Values estimated by a neural network for known or invented materials (not simulated directly):

Crystal  Method  Remark  Electron barrier [eV]
VSb$_2$/GaN (000-1) metal-semiconductor junction  ML-r2SCAN with HSE06 band edges  this method failed a lab check  0.80
ScCu$_2$Ga/Ga$_2$AsP (110) metal-semiconductor junction  ML-r2SCAN with HSE06 band edges  this method failed a lab check  0.85
Fe$_2$B/Ge (001) metal-semiconductor junction  ML-r2SCAN with HSE06 band edges  this method failed a lab check  0.52
MgIr$_2$/ZnO (0001) metal-semiconductor junction  ML-r2SCAN with HSE06 band edges  this method failed a lab check  -0.53
PtIn$_2$/6H-SiC (0001) metal-semiconductor junction  ML-r2SCAN with HSE06 band edges  this method failed a lab check  1.30
IrO$_2$/α-Ga$_2$O$_3$ (0001) metal-semiconductor junction  ML-r2SCAN with HSE06 band edges  this method failed a lab check  2.51
Zr$_2$Rh/InGaP$_2$ (001) metal-semiconductor junction  ML-r2SCAN with HSE06 band edges  this method failed a lab check  0.68
Ti2Pd on InAlAs2(001)  ML-r2SCAN with HSE06 band edges  this method failed a lab check  0.46
HfH$_2$/3C-SiC (110) metal-semiconductor junction  ML-r2SCAN with HSE06 band edges  this method failed a lab check  0.62
YPb3 on Si(110)  ML-r2SCAN with HSE06 band edges  this method failed a lab check  0.52
WB$_2$/6H-SiC (0001) metal-semiconductor junction  ML-r2SCAN with HSE06 band edges  this method failed a lab check  0.69
YRh$_5$/3C-SiC (001) metal-semiconductor junction  ML-r2SCAN with HSE06 band edges  this method failed a lab check  0.58
FeAs on Ge(001)  ML-r2SCAN with HSE06 band edges  this method failed a lab check  0.58
YIr/Si (001) metal-semiconductor junction  ML-r2SCAN with HSE06 band edges  this method failed a lab check  0.22
V/AlN (0001) metal-semiconductor junction  ML-r2SCAN with HSE06 band edges  this method failed a lab check  2.77
CaSn$_3$/Si (111) metal-semiconductor junction, with interfacial Ge  ML-r2SCAN with HSE06 band edges  this method failed a lab check  0.47